Properties predicted by machine learning for real and hypothetical materials (not calculations)

AuZn(110)/CaSb2O6(11-20) junction by ML-r2SCAN+rVV10 → interfacial dipole energy -0.51 eV
Fm-3m NaI(100) on P213 RuSi(110) by ML-r2SCAN+rVV10 → interfacial dipole energy -1.36 eV